1. CuNi4Pa(110) surface [F-43m]: an ML model of the study of adsorption in HSE06+D4 (starting from r2SCAN's structures) O adsorption energy (HSE06+D4) -1.6 eV